Surrogate-model predictions for known or invented materials.

Q: What does ML-DFT-r2SCAN give for KCON (space group Pca21) (at 300 K)?
A: The lattice thermal conductivity κ_pure of isotopically pure material is 0.9 W/(m·K).

Task: estimate the ML-DFT-r2SCAN result for silver aluminum disulfide (space group I-42d, tetragonal).
Answer: average linear thermal expansivity at T = 300 K 6 ppm/K

Task: estimate the ML-r2SCAN+D3 result for amorphous Ge44As5Te35Se16 (remark: a learned potential made the glass).
Answer: predicted band gap E_g excluding band-tail states 1.1 eV

Q: What does ML-r2SCAN+rVV10 give for CuAu(101) on B-ended ZrB2(0001) (aluminium diboride structure) (remark: this method failed a lab check)?
A: The work of separation (WoS) is 3.4 J/m2.

Q: What does ML-DFT-r2SCAN give for SrZnGaGe2(112) (space group I-4m2, tetragonal)?
A: The surface formation energy is 0.5 J/m2.

Task: estimate the ML-DFT-r2SCAN result for Zn3Ga3Ge (space group R-3).
Answer: predicted VBM–CBM gap 0.0 eV

Task: estimate the ML-r2SCAN+rVV10 result for LiCl·2H2O (space group P21/c).
Answer: effective hole mass 8 m_e

Task: estimate the ML-DFT-r2SCAN result for Cs2InSn2Te7 (space group Cc).
Answer: predicted VBM–CBM gap 1.0 eV

Q: What does ML-r2SCAN+rVV10 give for the (100) surface of Be3OSe2 (space group Imm2)?
A: The IP is 6.2 eV.

Task: estimate the ML-DFT-r2SCAN result for Mn4Ni15Sb (space group P4/mmm, tetragonal).
Answer: formation energy -0.2 eV per atom

Q: What does ML-DFT-r2SCAN give for PaNi2Ge2 (space group I4/mmm)?
A: The average linear thermal expansivity at T = 300 K is 11 ppm/K.

Q: What does ML-DFT-r2SCAN give for amorphous Mg39Si36Mo20Ta5 oxide (remark: a learned potential made the glass)?
A: The formation energy is -2.8 eV per atom.